Q: What does ML-r2SCAN meta-GGA give for amorphous Si₀.₅₇C₀.₂N₀.₀₈H₀.₁₅ (ρ = 2.350 g/cm³) (remark: a learned potential made the glass)?
A: The DC dielectric constant is 13.

Task: estimate the ML-r2SCAN+rVV10 with HSE06 band edges result for P63/mmc Re(0001) on Cc Cu2GeSe3(010) (remark: this method failed a lab check).
Answer: n-type Schottky barrier -0.2 eV

Q: What does ML-r2SCAN meta-GGA give for Ti3MoN4 (Fm-3m)?
A: The free-carrier plasma frequency is 7.0 eV.

Task: estimate the ML-r2SCAN+rVV10 result for Ir₂I₄ClF (#167).
Answer: heat of formation -0.4 eV per atom

Q: What does ML-r2SCAN+rVV10 give for PdZr7Te16F48 (P1)?
A: The compression modulus is 23 GPa.

Q: What does ML-HSE06 hybrid DFT give for titanium incorporated on the scandium sublattice (TiSc) in Ba₂ScGaTe₅ (#36) (remark: further charges may be stable)?
A: The ε(+/0) − Ev is 0.3 eV.

Task: estimate the ML-r2SCAN meta-GGA result for Sr₂CuZnO₄ (#123).
Answer: effective mass of holes 0.5 mₑ

Q: What does ML-HSE06+D3 give for CuGe2BP4 (I-42m)?
A: The optical permittivity ε_opt is 12.

Q: What does ML-r2SCAN meta-GGA give for the S impurity in Rh at T = 750 K?
A: The Gibbs energy of GB segregation is -1.5 eV.

Task: estimate the ML-r2SCAN meta-GGA result for Cu₄ZrO₆ (#167).
Answer: compression modulus 142 GPa

Q: What does ML-r2SCAN meta-GGA give for V₂Mn₄Mg₃ (#164)?
A: The compression modulus is 65 GPa.

Task: estimate the ML-r2SCAN+rVV10 with HSE06 band edges result for fluorine incorporated on the selenium sublattice (FSe) in InSe (#12) (defect formation energy minimized over growth conditions) (remark: further charges may be stable).
Answer: formation energy with the Fermi level at midgap 0.8 eV